Values estimated by a neural network for possibly hypothetical materials (not simulated directly):

Task: estimate the ML-r2SCAN meta-GGA result for tetragonal Sr15Nd5Mg14Mn3 in P4/mmm, No. 123.
Answer: C11 39 GPa

Q: What does ML-r2SCAN meta-GGA give for Sc6Pd5Ag in Immm?
A: The absorptive part of the interband relative permittivity at 0.75 eV is 10.1.